ML-r2SCAN+rVV10 with HSE06 band edges predicts that Os(0001) on LiF(110) (rock salt structure) has a Schottky barrier Φn of 6.3 eV.

ML-r2SCAN+rVV10 predicts that SrLaAgTe2Se (space group Cmcm) has a CBM effective mass of 0.6 m₀.

ML-HSE06 with spin–orbit coupling predicts that the Al0.6875Ga0.3125P0.8125Sb0.1875/GaAs0.4375P0.5625 heterojunction grown on GaAs(001) (remark: this method failed a lab check) has a valence band offset of Al0.6875Ga0.3125P0.8125Sb0.1875 with respect to GaAs0.4375P0.5625 of -0.2 eV.

ML-GGA-PBEsol gives Sr2Pt6Sn (space group Fm-3m) an E_form of -0.6 eV/atom.